Machine-learning estimates for real and hypothetical materials:

[ML-r²SCAN with HSE06 band edges] lanthanum disilicate (La2Si2O7) [P-1], Ge at the O position, in the growth that favours it most (remark: further charges may be stable): defect formation energy E^f for a mid-gap Fermi level = 3.16 eV
[ML-GGA-PBEsol] Cr4FeCo2Pt2 [I4/mmm]: ρ(300 K) = 32.5 micro-ohm cm
[ML-HSE06 + spin-orbit coupling] InAs1−xPx (x = 0.75)/AlAs1−xSbx (x = 0.375) heterojunction, (001) orientation, at the in-plane lattice constant of In0.6875Ga0.3125As (remark: this method failed a lab check): valence band discontinuity ΔE_v (positive if higher in InAs0.25P0.75) = -0.25 eV
[ML-r²SCAN] crystalline Ti3HfN4 on amorphous ZrO2 (remark: a learned potential made the glass): unrelaxed W_sep = 2.23 J m⁻²
[ML-r²SCAN+rVV10 with HSE06 band edges] monolayer SnO/Ga (010) interface (remark: this method failed a lab check): n-SBH = 1.64 eV
[ML-r²SCAN] PdMo7 [R-3m], (10-11) surface: E_surf = 2.94 J m⁻²
[ML-r²SCAN+rVV10] Bi2OS2 (001) (P4/nmm)/TiNiSn (100) (F-43m) interface (remark: this method failed a lab check): separation work = 1.73 J m⁻²
[ML-r²SCAN with HSE06 band edges] GeSi2O6 [C2/c], C at the O position (remark: further charges may be stable): (0/-1) charge transition level above the VBM = 4.55 eV